Crystal; Symmetry; Method; Shear modulus of elasticity [GPa]
Ba6Ti5Ge3C2O26; #123; ML-LDA; 79
TbNi2Al3; #191; ML-r2SCAN; 80